Rough figures, taken from calculations and perturbed at random

[approximate HSE06] zircon, ZrSiO4, interstitial H beside F replacing an O atom: depth of the +2/0 level below the CBM = 2.41 eV
[approximate HSE06] zinc-blende InP [F-43m], substitutional Sn on the In site and N occupying one P site on neighbouring sites: binding energy with pair and constituents neutral = 0.07 eV
[approximate HSE06] In2O3 [Ia-3], migration of interstitial C, bixbyite, charge +4: migration barrier (in all three dimensions) = 1.82 eV
[approximate HSE06] monoclinic HfO2, single Si atom replacing Hf in the first coordination shell of a single H interstitial: fixed-charge binding energy (q = +1) = 1.24 eV
[approximate HSE06] HfZrO4 [Pc], Sc on Hf's site next to a vacancy of O, an ordered alloy: binding energy (positive if they attract) (Sc_Hf(-1) + v_O(-1) → Sc_Hf–v_O(-2)) = -0.24 eV
[approximate r2SCAN] cuprite Cu2O, Cl_i [-1] (remark: The lowest form's or the saddle's largest moves, in the smaller cell and then in HSE06, add up to over 0.8 Å, so HSE06's value is less sure): migration barrier (in all three dimensions) = 0.43 eV
[approximate HSE06] α-GaN, As on N's site next to Fe on Ga's site: binding energy of the complex formed via As_N(0) + Fe_Ga(-1) → As_N–Fe_Ga(-1) = 0.52 eV
[approximate HSE06] θ-Al2O3, Al vacancy in the first coordination shell of F at a site normally held by O: neutral binding energy = 6.58 eV
[approximate r2SCAN] GaAs, interstitial O atom with charge 0, zinc-blende: energy barrier for diffusion (excluding formation) (in all three dimensions) = 1.66 eV
[approximate HSE06] Si-I, Pt substituting for Si and the Sb-on-Si substitution side by side (remark: at or just beyond a band edge in HSE06): transition level above valence band (+2/+1) = 0.1 eV
[approximate r2SCAN] Y2O3, Mo atom at an interstitial site in charge state +2, bixbyite, unpaired electrons: 2 (remark: If the spin changes on the way, to 4 unpaired electrons, the barrier in r2SCAN could be as low as 2.21 eV; If the spin changes on the way, to 4 unpaired electrons, the barrier in HSE06 could be as low as 2.28 eV): hopping barrier for long-range diffusion (in all three dimensions) = 2.77 eV
[approximate HSE06] 4H-SiC [P63mc], vacancy of Si next to interstitial F (remark: v_Si–F_i can rearrange into a lower defect; v_Si can rearrange into a lower defect): complex binding energy for total charge 0 = 4.13 eV